Predictions of a model fitted to DFT for materials that may not exist (not simulated directly).

Ba4Mg3ZrW3O18 [Cm], migration of the W vacancy, ion charge: 2, path: the easiest by ML-HSE06 on a learned potential's paths -> Em 3.06 eV
TiZn2Te2N2O14 [P21], Zn migration by the interstitial mechanism, charge: 2, path: the easiest by ML-HSE06 on a learned potential's paths -> Em 0.74 eV
Hf3Ge2B4 [P-3m1], migration of the Ge vacancy, path: the easiest by ML-r²SCAN on a learned potential's paths -> Em 1.23 eV
ScPd3 [P6_3/mmc], migration of the Pd vacancy, path: the easiest by ML-r²SCAN on a learned potential's paths -> Em 1.01 eV
K2PtI4 [P4/mmm], I migration by the interstitial mechanism, charge: -1, path: the easiest by ML-r²SCAN+rVV10 on a learned potential's paths -> Em 0.61 eV
Sr2MgGe3 [Pnma], migration of the Mg vacancy, path: the easiest by ML-r²SCAN on a learned potential's paths -> Em 1.14 eV
Ba2Ac6Sc3N8 [P4mm], migration of the N vacancy, path: the easiest by ML-r²SCAN on a learned potential's paths -> Em 1.81 eV
barium thorate [Pm-3m], migration of the Th vacancy, ion charge: 2, path: the easiest by ML-r²SCAN on a learned potential's paths -> Em 3.07 eV
HgZn7Te8 [F-43m], migration of the Zn vacancy, ion charge: 2, path: the easiest by ML-r²SCAN+rVV10 on a learned potential's paths -> Em 1.30 eV
Ca3SmRhO6 [R-3c], migration of the O vacancy, ion charge: -2, path: the easiest by ML-r²SCAN on a learned potential's paths -> Em 0.78 eV
SrCuO2 [Cmcm], Sr migration by the vacancy mechanism, charge: 2, path: the easiest by ML-r²SCAN on a learned potential's paths -> Em 1.40 eV
Mg2HfO4 [P4_322], migration of the O vacancy, ion charge: -2, path: the easiest by ML-r²SCAN on a learned potential's paths -> Em 0.95 eV
LaB2C [R-3m], diffusion of interstitial B, path: the easiest by ML-r²SCAN on a learned potential's paths -> Em 0.84 eV
ZnW2O6 [Cc], diffusion of interstitial O, ion charge: -2, path: the easiest by ML-HSE06 on a learned potential's paths -> Em 0.73 eV
scandium vanadate [P2/c], migration of the Sc vacancy, ion charge: 3, path: the easiest by ML-HSE06 on a learned potential's paths -> Em 1.89 eV
Hf2Ti2SnPtO12 [P2_1], diffusion of interstitial Sn, ion charge: 2, path: the easiest by ML-r²SCAN on a learned potential's paths -> Em 1.22 eV
LiAlO2 [R-3m], Li migration by the vacancy mechanism, charge: 1, path: the easiest by ML-HSE06 on a learned potential's paths -> Em 0.68 eV
BaNbO3 [Pm-3m], O migration by the interstitial mechanism, path: the easiest by ML-r²SCAN on a learned potential's paths -> Em 0.56 eV
Ag2Zn2Mo3O12 [P1], O migration by the vacancy mechanism, charge: -2, path: the easiest by ML-r²SCAN+U on a learned potential's paths -> Em 0.70 eV
TiZn2 [P6/mmm], migration of the Zn vacancy, path: the easiest by ML-r²SCAN on a learned potential's paths -> Em 0.50 eV
tantalum pentoxide [C2/m], migration of the O vacancy, ion charge: -2, path: the easiest by ML-HSE06 on a learned potential's paths -> Em 1.02 eV
PbNb2O6 [C2/c], Pb migration by the interstitial mechanism, charge: 2, path: the easiest by ML-HSE06 on a learned potential's paths -> Em 0.81 eV
Co3IrPd4 [P4mm], Ir migration by the vacancy mechanism, path: the easiest by ML-r²SCAN on a learned potential's paths -> Em 2.00 eV
ZrHf5Fe3 [P6_3/mcm], diffusion of interstitial Hf, path: the easiest by ML-r²SCAN on a learned potential's paths -> Em 0.51 eV